Q: What does ML-r2SCAN give for the (110) face of Ti₃Nb₁₂Al₂Zn₆Co (I4mm, tetragonal)?
A: The surface energy is 2.01 J/m².